# Estimates from a network trained on simulations (not simulated directly)

Calculations on Sr2Ni2Sn [P4/mbm, tetragonal] with ML-DFT (r2SCAN) yield an elastic constant (C33) of 76 GPa.
Calculations on Si4H10BrNO [P-1, triclinic] with ML-r2SCAN+rVV10 yield an elastic constant (C12) of 6 GPa.